{"compound": "(100) monoclinic Br17Cs5Rb2Sn4Yb surface", "space_group": "Cc, No. 9", "method": "ML-r2SCAN+rVV10", "IP [eV]": 3.67}
{"compound": "amorphous Si90Zr10 oxynitride with 16% N", "method": "ML-r2SCAN+rVV10", "remark": "a learned potential made the glass", "Young modulus [GPa]": 90}
{"compound": "monolayer ZrSe3 contacted by NbC(100)", "method": "ML-r2SCAN+rVV10 with HSE06 band edges", "remark": "this method failed a lab check", "n-type Schottky barrier [eV]": 0.39}
{"compound": "film of Pb(111) on rock salt-type KCl(001)", "method": "ML-r2SCAN+rVV10 with HSE06 band edges", "n-type Schottky barrier [eV]": 2.89}
{"compound": "monoclinic Al2LiNaSe4", "space_group": "C2/c, No. 15", "method": "ML-r2SCAN and r2SCAN+rVV10", "static dielectric constant": 8.9}
{"compound": "Sr2Ir2Sn", "space_group": "C2/c", "method": "ML-r2SCAN", "shear modulus μ [GPa]": 35.7}
{"compound": "MgAu(100) deposited on CaIr2P2(0001)", "method": "ML-r2SCAN+rVV10 with HSE06 band edges", "remark": "this method failed a lab check", "n-type Schottky barrier [eV]": 0.41}
{"compound": "cubic CeO8Sr6", "space_group": "Fm-3m, No. 225", "method": "ML-r2SCAN", "bulk modulus B [GPa]": 84}